A fitted model's guesses (not first-principles results):

an ML model of a dielectric-dependent hybrid + SOC run on LaScO₃/SrₓPb₁₋ₓTiO₃ (x = 0.5) heterojunction (substrate: BaSn₀.₇₅Ge₀.₂₅O₃(001)) (remark: this method failed a lab check) finished: conduction band offset of Sr₀.₅Pb₀.₅TiO₃ with respect to LaScO₃ = -2.58 eV
ML-r2SCAN meta-GGA run on crystalline Hf₃IrC₄/ZrO₂ interface (remark: a learned potential made the glass; this method failed a lab check) finished: gate electrode EWF = 4.20 eV
ML-r2SCAN meta-GGA run on MgTa/HfSiO₄ interface (remark: a learned potential made the glass) finished: unrelaxed Wad = 1.40 J/m²
ML-r2SCAN+rVV10 run on film of Cmcm YSi(010) on P4mm PbTiO₃(100) (remark: this method failed a lab check) finished: ideal work of separation = 2.19 J/m²
ML-r2SCAN meta-GGA run on triclinic DyWO₄Br [P1̄] finished: static dielectric constant κ = 9.3
ML-r2SCAN+rVV10 with HSE06 band edges run on ML BiOI/NiTe₂ (remark: this method failed a lab check) finished: n-SBH = -0.15 eV
ML-r2SCAN meta-GGA run on monoclinic Sr₆Lu₂AlBi₃O₁₅ [P2₁] finished: electronic part of the relative permittivity at the r²SCAN level = 4.12
ML-r2SCAN+rVV10 run on a-Ge₁₆Sb₁₇Te₆₀Se₇ (remark: a learned potential made the glass) finished: formation energy per atom (E_form) = 0.02 eV/atom
ML-r2SCAN with HSE06's shift run on amorphous 38ZnO–29.3WO₃–23.9SiO₂–8.7Ga₂O₃ (mol%) (remark: a learned potential made the glass; this method failed a lab check) finished: predicted Tauc gap energy ET = 4.37 eV
ML-r2SCAN meta-GGA run on Ti [I4/mmm], dilute Ir solute finished: heat of solution with respect to the pure elemental solute = -1.85 eV
ML-r2SCAN and HSE06 run on monoclinic Ca₄EuO(FeO₃)₃ [P2₁/c] finished: electronic dielectric constant = 4.18
an ML model of the study of a defect (r2SCAN, against HSE06's band edges) run on GaAlSbAs [R3m], interstitial S (remark: further charges may be stable) finished: defect formation enthalpy at mid-gap EF under the growth conditions most favourable to the defect = 2.72 eV
ML-RPBE run on tetragonal Hf₄TaOs₅ (101) surface [P4/mmm] finished: RPBE ΔE_ads(*H) = -0.90 eV
ML-r2SCAN meta-GGA run on Ca in Ru at 500 K finished: grain-boundary segregation free energy ΔG_seg = -1.18 eV
ML-r2SCAN meta-GGA run on tetragonal SrTi₈NbFe₂₆AlO₅ [I4mm] finished: bulk modulus K = 142 GPa
ML-HSE06 + SOC run on Zn0.1875Mg0.8125Se/In0.6875Al0.0625Ga0.25As on InP(110) (remark: this method failed a lab check) finished: valence band offset of Zn₀.₁₈₇₅Mg₀.₈₁₂₅Se with respect to In₀.₆₈₇₅Al₀.₀₆₂₅Ga₀.₂₅As = -1.73 eV